Wherever a method is named below, the value is a machine-learned estimate of what it would give, not a calculation or measurement. Some random noise has been added.

For the relaxed separation energy per unit area for TiSi(210) covered first with 6.9e14 S atoms per square centimetre and then with Sb(0001) (remark: this method has passed no lab check, and failed one on pairs that react), the ML-estimated r²SCAN+rVV10 value is 0.2 J m⁻².
We report the ML-estimated r2SCAN segregation energy (energy change on moving the dopant from inside the semiconductor to its most stable interface site) for the Li interstitial at the a-Zr0.6Tm0.4O1.54N0.17/Si(001) interface (remark: an idealized interface; a learned potential made the glass) as -3.2 eV.
In the ML-estimated r²SCAN+rVV10 description of the interface between Ir(111) and SrF2(110) containing B at an areal density of 4.3 nm^-2 (remark: this method failed a lab check: a work of adhesion's change between two substrates), the relaxed work of separation is 1.2 J m⁻².
The ML-estimated HSE06 data give the association energy for neutral defects (energy released on pairing) for hafnium-site arsenic adjacent to hafnium-site magnesium (As(Hf)–Mg(Hf)) in zircon-type hafnium silicate as 4.8 eV.
ML-estimated r²SCAN+rVV10 predicts the work of adhesion (energy per area to part the interface into relaxed surfaces, leaving the impurity where the energy is lower) for the TiAl(101)/Ti-terminated Ti2SnC(0001) interface with N at a dose of 1.3e15 cm^-2 (remark: this method has passed no lab check, and failed one on pairs that react) to be 4.55 J m⁻².
Estimated pairing energy (neutral defects, energy released on pairing) for a Cl–F defect pair (Cl(Ge)–F(i)) in germanium (ML-estimated HSE06): 1.6 eV.
Next is V3Pt on Ge(111) with a single Na interstitial at the interface (remark: an idealized interface), where ML-estimated r2SCAN puts the segregation energy per atom (most stable interface position minus a position inside the semiconductor) at -0.9 eV.
Note on a Hf–Ti defect pair (Hf_i–Ti_i) in Si (elemental silicon): E_bind (neutral defects, positive means attraction) with ML-estimated HSE06 is 1.12 eV.
For the binding energy Eb (positive if bound) for neutral pair from neutral constituents of a substitutional indium impurity at the germanium site adjacent to a substitutional aluminum impurity at the silicon site in zinc-blende Si0.5Ge0.5 (ordered arrangement of the alloy atoms), ML-estimated HSE06 yields about 0.13 eV.
We report the ML-estimated r2SCAN segregation energy (minimum dopant energy over interface sites minus its energy within the semiconductor) for one Mg atom in place of a host Si atom at the junction of a-Al0.5Ca0.5O0.91N0.23 and Si3Ge(001) (remark: an idealized interface; a learned potential made the glass) as -1.9 eV.
Q: What is the ML-estimated r2SCAN dopant segregation energy (positive if the dopant prefers the semiconductor interior to every interface site) for the N_Ge substitutional defect where VSn2 meets Ge(111) (remark: an idealized interface)? A: -2.93 eV.
The ML-estimated HSE06 data give the pairing energy (energy cost of separating the pair) for neutral pair from neutral constituents for a defect pair of a substitutional H atom and a substitutional Sr atom in germanium (Ge) as 2.3 eV.
In this work, the segregation energy (dopant energy at the best interface site minus that inside the semiconductor) for Sb on a host lattice site at the boundary between Si(110) and a film of Ni3Ge (remark: an idealized interface) at the ML-estimated r2SCAN level is -0.9 eV.
For a system consisting of a single Se2AlV defect in Ge, the ML-estimated HSE06 total complex binding energy (summed formation energies of the neutral constituents minus that of the neutral cluster) is 4.9 eV.
For a system consisting of Pb(111) on Nb-terminated NbB2(0001) with a sheet density of 6.7e14 Ti atoms per cm² where the two meet (remark: this method has passed no lab check, and failed one on pairs that react), the ML-estimated r²SCAN+rVV10 relaxed film-substrate work of separation is 2.88 J m⁻².
Result for a substitutional B atom paired with a substitutional Cr atom in α-Ge, ML-estimated HSE06 level, binding energy (positive if they attract) (between neutral defects): about 0.51 eV.
Estimated relaxed separation work (lower of the values for leaving the impurity on the film or on the substrate) for Pt(001) in contact with WO3(010) across an interface containing B at 1/4 monolayer coverage (remark: this method failed a lab check: a work of adhesion's change between two substrates) (ML-estimated r²SCAN+rVV10): 0.89 J m⁻².
